Rough figures, taken from calculations and perturbed at random.

The approximate r2SCAN+rVV10 with HSE06 band edges prediction for the conduction offset (film less substrate) of P-4m2 AlInAs2(100) [zincblende (110)] on Fd-3m Gd2Ti2O7(110) (remark: 4f levels left out) is -0.67 eV.
Approximate HSE06 | the Cl_O-Sn_Ga associate in β-Ga2O3 (remark: at or just beyond a band edge in HSE06) | transition level above valence band (+2/0) | about 4.31 eV
Result for a Σ11(113) copper grain boundary containing interstitial carbon at position 1 in a 2-fold supercell, approximate LDA (Quantum ESPRESSO, on a learned potential's structure, mesh ang: 32) level, segregation energy per defect: -0.9 eV.
In approximate r2SCAN, the segregation energy (from the interior of Si0.5Ge0.5) associated with Tl in place of Ge or Si at the interface of Si0.5Ge0.5 on Si(001) (1.69×10¹⁴ per cm²) (remark: the alloy is an ordered stand-in) is about 0.1 eV.
Density functional theory with approximate HSE06 puts the binding energy (positive if they attract) (between neutral defects) for F on O's site next to Sn on Zn's site in wurtzite ZnO (P63mc) at about 0.49 eV.
What does approximate HSE06 give for the binding energy (positive if they attract) (between neutral defects) of the Be_Ga-Hf_Ga associate in monoclinic Ga2O3? about 3.85 eV.
Approximate r2SCAN puts the transition level above valence band (0/-1) for the V_Ge-V_Ge associate in zinc-blende SiGe (F-43m, cubic, ordered alloy phase) (remark: v_Ge–v_Ge(0) can rearrange into a lower defect; v_Ge–v_Ge(-1) can rearrange into a lower defect) at 0.16 eV.
This section concerns P63/mmc CaIn2P2(10-10) on P42/ncm AuBr(001), whose conduction offset (film less substrate) in approximate r2SCAN+rVV10 with HSE06 band edges is about 0.4 eV.
We consider TiCr2 on Ge (111) (remark: this method failed its lab check), for which the approximate r2SCAN with HSE06 band edges electron barrier is about 0.86 eV.
Entry for diffusion of the Zn_Ti-V_Ti complex in Ti (P6_3/mmc, hexagonal, hcp): approximate r2SCAN activation energy of diffusion = 3.10 eV.
